Estimates for ideal, clean interfaces

Formula & Theory & Remark & Work of separation [J m⁻²] \\
\hline
Pm-3m ThTe(100) on P213 CoSi(100) & surrogate r²SCAN+rVV10 & - & 3.79 \\
tetragonal Sn(101) on top of tetragonal CuInSe$_{2}$(101) & surrogate r²SCAN+rVV10 & this method failed a lab check: work of separation & 0.73 \\
cubic TiRu(110) on top of γ-AgI(110) & surrogate r²SCAN+rVV10 & this method failed a lab check: work of separation & 1.64 \\
Im-3m Fe(110) on Pnma Co2Si(001) & surrogate r²SCAN+rVV10 & - & 4.24 \\
F-43m InSb(100) on P42/mnm MgF2(100) & surrogate r²SCAN+rVV10 & - & 0.34 \\
fcc Ni(100) on top of monoclinic Pd$_{7}$Se$_{2}$(001) & surrogate r²SCAN+rVV10 & - & 3.4 \\
zircon-type NbBO$_{4}$(110) on top of orthorhombic GeS(100) & surrogate r²SCAN+rVV10 & - & 0.25 \\
hexagonal Re(10-10) on top of cubic YB$_{12}$(100) & surrogate r²SCAN+rVV10 & - & 5 \\
orthorhombic YGe$_{3}$(010) on top of orthorhombic YCuS$_{2}$(101) & surrogate r²SCAN+rVV10 & this method failed a lab check: work of separation & 1.7 \\
orthorhombic SiSe$_{2}$(110) on top of rock-salt MgO(100) & surrogate r²SCAN+rVV10 & - & 0.23 \\
P-3m1 Ta2C(0001) on P4/mmm TaRu(110) & surrogate r²SCAN+rVV10 & - & 5.63 \\
tetragonal MoO$_{2}$(100) on top of orthorhombic Si$_{2}$N$_{2}$O(100) & surrogate r²SCAN+rVV10 & this method failed a lab check: work of separation & 3.59 \\
cubic LaSb(100) on top of rutile IrO$_{2}$(110) & surrogate r²SCAN+rVV10 & - & 2.68 \\
tetragonal WSi$_{2}$(001) on top of cubic PtAl(100) & surrogate r²SCAN+rVV10 & - & 2.9 \\
tetragonal Ni$_{3}$P(101) on top of orthorhombic FeAl$_{3}$Si$_{2}$(110) & surrogate r²SCAN+rVV10 & - & 3.56 \\
orthorhombic YSi(001) on top of AlB2-type YbSi$_{2}$(11-20) & surrogate r²SCAN+rVV10 & - & 1.56 \\